1. interface between CaGe₂ and 3C-SiC (110): ML-r²SCAN with HSE06 band edges (remark: this method failed a lab check) electron barrier height 0.71 eV
2. interface between ScGe and AlN (101̄0): ML-r²SCAN with HSE06 band edges (remark: this method failed a lab check) electron barrier height 2.34 eV
3. interface between WSi₂ and 6H-SiC (0001): ML-r²SCAN with HSE06 band edges (remark: this method failed a lab check) electron barrier height 1.55 eV
4. interface between Hf₂Au and 3C-SiC (100): ML-r²SCAN with HSE06 band edges (remark: this method failed a lab check) electron barrier height 0.25 eV